formula; theory; remark; formation energy [eV/atom]
a-Ga8Si7Te85; ML-r2SCAN+D3; a learned potential made the glass; 0.0